Estimates, from a fitted model

compound | ML-estimated enthalpy of formation from the elements [eV/atom]
BiS0.3Se0.7I = -0.37
Sr4CaTa2Tc2O14 = -2.9
K9O2 (potassium oxide) = -0.64
SbS2 = -0.25
Co3SnBr8 (cobalt tin bromide) = -0.72
Y1.9Zn0.1O3 (yttrium zinc oxide) = -3.9
H8Br11N5 = -0.09
Ca5PN5 = -1.1
Bi2RuSe5 (bismuth ruthenium selenide) = -0.35
Cs3Cd2Br7 (cesium cadmium bromide) = -1.6
Hg3Te4 (mercury telluride) (C2/m) = -0.12
ErAlO3 (erbium aluminum oxide) = -3.8
MnSnIr2 intermetallic = -0.34
Eu2Al = -0.32
Ni5Sb3 = -0.28
La0.2N0.8H1.9 = -0.44
CaSc2IrO6 (calcium scandium iridium oxide) = -2.9
Ba3Fe2Ge = -0.18
KAgS (potassium silver sulfide) = -0.79
TaCu2 intermetallic = -0.01
BaSO3 = -2.5
ZnGa2I8 (C2/m) = -0.65
Tl4Hf3Se14 = -0.77
Li3SbCF12 = -2.6
HgAs (mercury arsenide) = 0.02
CaNi4I8 (R-3m) = -0.61
YbAl13 intermetallic = -0.13
GeInS = -0.50
Eu3IO4 = -3.1
Eu0.8Ba0.2Te1.95 (europium barium telluride) = -1.3
K4BeTe2Br14 = -1.1
Dy2CuH8O8 = -1.8